TaW7(101) slab (P4/mmm)
functional: ML-r2SCAN
work function: 4.09 eV

CsZr2 (P63/mmc), (10-10) surface
functional: ML-r²SCAN+rVV10
work function: 2.11 eV